ML estimates for known or invented materials.

Formula & Space group & Case & Method & Remark & Result \\
\hline
amorphous Si68Hf32 oxide & - & - & ML-r2SCAN+rVV10 & a learned potential made the glass & E 74 GPa \\
Ca$_2$SiO$_4$ & P2$_1$/c & Ga substitutional on Si & ML-hybrid DFT (HSE06) & further charges may be stable & (+1/0) CTL above the VBM 0.66 eV \\
1L WS$_2$/Mo(110) & - & - & ML-r2SCAN+rVV10 & - & unrelaxed interfacial cleavage energy 1.61 J m-2 \\
La2Mo4O15 & P21/c & (012) surface, from the bulk band edges & ML-hybrid DFT (HSE06) & - & ionization potential 8.70 eV \\
MgMn$_3$Ga$_2$ & P-3m1 & - & ML-DFT (r2SCAN) & - & formation energy from the elements -0.16 eV per atom \\
Ti$_5$AlSb$_3$ & Cmcm & - & ML-DFT (r2SCAN) & - & predicted bandgap 0.00 eV \\
NbReSi4 & P4/mmm & (101) surface & ML-DFT (r2SCAN) & - & surface energy 2.14 J m-2 \\
K$_2$AcIO$_6$ & C222$_1$ & - & ML-DFT (r2SCAN) & - & optical dielectric constant 3.18 \\
PdLa$_4$Zn$_2$ & Cmmm & - & ML-DFT (r2SCAN) & - & ω$_p$ 2.97 eV \\
PtF$_4$(010) [Fdd2] on a FeS$_2$(100) [Pa-3] substrate & - & - & ML-r2SCAN+rVV10 with HSE06 band edges & - & valence band offset ΔE$_v$ (positive if lower in FeS$_2$) -0.68 eV \\
Pd$_3$Ni/ZrO$_2$ interface & - & - & ML-DFT (r2SCAN) & a learned potential made the glass; this method failed a lab check & effective metal work function 4.81 eV \\
SrRh$_5$ & P6/mmm & neutral vacant Rh site, Rh-rich & ML-DFT (r2SCAN) & - & E$_{form}$ 0.87 eV \\
MnFe4Co2P & I4/mcm & - & ML-DFT (r2SCAN) & - & ω$_p$ 3.86 eV \\
48.7TiO$_2$·20.5Ta$_2$O$_5$·23.1ZrO$_2$·7.7Al$_2$O$_3$ glass & - & - & ML-DFT (r2SCAN) & a learned potential made the glass & ε(0) 21.3 \\
SrY$_3$ZrSc$_{12}$N$_{17}$ & P2$_1$ & - & ML-r2SCAN+rVV10 & - & bulk elastic modulus 189 GPa \\
Pn-3m SiC2N4(110) on P-3m1 CaMg2N2(0001) & - & - & ML-r2SCAN+rVV10 with HSE06 band edges & - & valence band offset ΔE$_v$ (positive if lower in CaMg$_2$N$_2$) -2.37 eV \\
Ca3Pu2Sc2O10 & P-1 & - & ML-DFT (r2SCAN) & - & shear elastic modulus 69 GPa \\
Sr$_2$LiMg$_2$P & P4/nmm & - & ML-DFT (r2SCAN) & - & shear elastic modulus 17.3 GPa \\
Ca$_2$SbS & Pnma & - & ML-r2SCAN+rVV10 & - & bulk elastic modulus 46.8 GPa \\
Zn$_7$Co$_8$Si$_7$NiGe & Pnma & - & ML-DFT (r2SCAN) & - & resistivity ρ at 300 K 24.6 μΩ·cm \\
ScIr on ZnO(000-1) & - & - & ML-DFT (r2SCAN) & - & areal energy density of the interface -2.10 J m-2 \\
C$_6$H$_8$N$_4$ & Pna2$_1$ & - & ML-hybrid DFT (HSE06) & - & predicted bandgap 4.86 eV \\
Pu$_2$Pt$_3$Si$_5$ & Ibam & - & ML-DFT (r2SCAN) & - & predicted bandgap 0.00 eV \\
Sr$_2$HoOsO$_6$ & P2$_1$/c & - & ML-DFT (r2SCAN) & without LO-TO splitting & highest-frequency Γ mode without LO–TO splitting 781 cm⁻¹ \\